Estimates, from a fitted model

ML-estimated static dielectric constant ε_s
La0.4Tm0.6TaO4 is 22.2
Na4Mn2H2O7 is 9.3
Te3SO8 [P-1, No. 2] is 17.6
BaNd2MnO6 is 22.4
Si3Bi2O9 is 9.0
Si0.4Ti0.6O2 is 18.6
CeP2I2O8 is 7.5
K2Sr3Ce3Cr2O16 is 14.1
KNdO2 is 13.8
Ca2MgTeO6 [P21/c, No. 14] is 13.0
Ca3Tl6Sn3Nd4O24 is 20.3
germanium carbide is 10.1
Ba4P2O is 38.5
Cs2Mn3GeO6 is 10.4
GeCdS3 is 10.6
CuF4 is 5.5